# Machine-learning estimates for known or invented materials

We ran ML-r²SCAN+rVV10 with HSE06 band edges on the Ti8C5(01-12)/HfO2(010) (Pbca) interface (remark: this method failed a lab check) and found that its φ_Bn is 1.45 eV.
When the TiSb2(112)/hexagonal CdSe(0001)A interface is calculated with ML-r²SCAN+rVV10 with HSE06 band edges (remark: this method failed a lab check), the φ_Bn is 0.10 eV.
We ran ML-r²SCAN+rVV10 with HSE06 band edges on Pm-3n V3Sn(110) on F-43m TiPtGe(110) (remark: this method failed a lab check) and found that its φ_Bn is 0.91 eV.
We ran ML-r²SCAN+rVV10 with HSE06 band edges on the Cu(111)/Ca2ZnN2(001) interface (remark: this method failed a lab check) and found that its φ_Bn is 1.04 eV.
We ran ML-r²SCAN+rVV10 with HSE06 band edges on the Cd(0001)/Ca3WO6(001) interface (remark: this method failed a lab check) and found that its φ_Bn is 0.84 eV.
When the LaPb3(110)/SrH2(100) interface is calculated with ML-r²SCAN+rVV10 with HSE06 band edges (remark: this method failed a lab check), the φ_Bn is 1.45 eV.
When the Hf3AlN(001)/IrP3(100) interface is calculated with ML-r²SCAN+rVV10 with HSE06 band edges (remark: this method failed a lab check), the φ_Bn is 1.08 eV.
When the MnBi(10-10)/MoO3(100) interface is calculated with ML-r²SCAN+rVV10 with HSE06 band edges (remark: this method failed a lab check), the φ_Bn is 0.27 eV.
We ran ML-r²SCAN+rVV10 with HSE06 band edges on P42/mnm IrO2(100) on F-43m SiGe(110) (remark: this method failed a lab check) and found that its φ_Bn is 0.87 eV.
When the Ir4Si5(10-1)/tetragonal ZrO2(001) interface is calculated with ML-r²SCAN+rVV10 with HSE06 band edges (remark: this method failed a lab check), the φ_Bn is 1.05 eV.
We ran ML-r²SCAN+rVV10 with HSE06 band edges on the HfRu(110)/HfSiO4(110) interface (remark: this method failed a lab check) and found that its φ_Bn is 2.18 eV.
We ran ML-r²SCAN+rVV10 with HSE06 band edges on the AlB2(0001)/CsICl2(01-12) interface (remark: this method failed a lab check) and found that its φ_Bn is 2.01 eV.
When the TiTe2(0001)/Ag2SiO3(001) interface is calculated with ML-r²SCAN+rVV10 with HSE06 band edges (remark: this method failed a lab check), the φ_Bn is 1.09 eV.
When P63mc MoN(10-10) on Pnnm FeSe2(010) is calculated with ML-r²SCAN+rVV10 with HSE06 band edges (remark: this method failed a lab check), the φ_Bn is 1.07 eV.
When the PdAs2(100)/Bi2Se3(0001) interface is calculated with ML-r²SCAN+rVV10 with HSE06 band edges (remark: this method failed a lab check), the φ_Bn is -0.74 eV.
When I41/amd Sn(100) on Pm-3m K3OI(100) is calculated with ML-r²SCAN+rVV10 with HSE06 band edges (remark: this method failed a lab check), the φ_Bn is 0.24 eV.
When the ScAs(100)/SnO2(101) interface is calculated with ML-r²SCAN+rVV10 with HSE06 band edges (remark: this method failed a lab check), the φ_Bn is -0.16 eV.
We ran ML-r²SCAN+rVV10 with HSE06 band edges on the TiN(100)/rhombohedral MoS2(0001) interface (remark: this method failed a lab check) and found that its φ_Bn is 0.29 eV.
We ran ML-r²SCAN+rVV10 with HSE06 band edges on Fm-3m TiN(100) on Pnma Ca2GeO4(100) (remark: this method failed a lab check) and found that its φ_Bn is 0.73 eV.
We ran ML-r²SCAN+rVV10 with HSE06 band edges on the V6C5(0001)/SnF4(001) interface (remark: this method failed a lab check) and found that its φ_Bn is 0.11 eV.
When the Hf(10-10)/CaO2(001) interface is calculated with ML-r²SCAN+rVV10 with HSE06 band edges (remark: this method failed a lab check), the φ_Bn is 2.29 eV.
We ran ML-r²SCAN+rVV10 with HSE06 band edges on the Ti5Si4(001)/Sr2In2O5(100) interface (remark: this method failed a lab check) and found that its φ_Bn is 0.09 eV.
We ran ML-r²SCAN+rVV10 with HSE06 band edges on P42/mnm MoO2(100) on P4/nmm SnO(001) (remark: this method failed a lab check) and found that its φ_Bn is 0.29 eV.
When the CuAl2(110)/Ga2AsP(001) [zincblende (100)] interface is calculated with ML-r²SCAN+rVV10 with HSE06 band edges (remark: this method failed a lab check), the φ_Bn is 1.13 eV.
We ran ML-r²SCAN+rVV10 with HSE06 band edges on Pm-3m SmRh(100) on P63/mmc MoS2(0001) (remark: this method failed a lab check; 4f levels left out) and found that its φ_Bn is 0.59 eV.
We ran ML-r²SCAN+rVV10 with HSE06 band edges on Fm-3m Pt(111) on Ia-3 Sc2O3(100) (remark: this method failed a lab check) and found that its φ_Bn is 2.85 eV.
When the NdHg(100)/As2O5(110) interface is calculated with ML-r²SCAN+rVV10 with HSE06 band edges (remark: this method failed a lab check; 4f levels left out), the φ_Bn is 0.02 eV.
We ran ML-r²SCAN+rVV10 with HSE06 band edges on Fm-3m Co2FeAl(100) on P63/mmc MoS2(0001) (remark: this method failed a lab check) and found that its φ_Bn is 0.63 eV.
When the HfRu(110)/AgCl(100) interface is calculated with ML-r²SCAN+rVV10 with HSE06 band edges (remark: this method failed a lab check), the φ_Bn is 0.33 eV.
When the ZrTe5(021)/CuInS2(110) interface is calculated with ML-r²SCAN+rVV10 with HSE06 band edges (remark: this method failed a lab check), the φ_Bn is 0.38 eV.
We ran ML-r²SCAN+rVV10 with HSE06 band edges on the PrMg(110)/NdOBr(001) interface (remark: this method failed a lab check; 4f levels left out) and found that its φ_Bn is 0.90 eV.
When the MgAg(100)/ScAl3N4(010) [wurtzite (11-20)] interface is calculated with ML-r²SCAN+rVV10 with HSE06 band edges (remark: this method failed a lab check), the φ_Bn is 2.09 eV.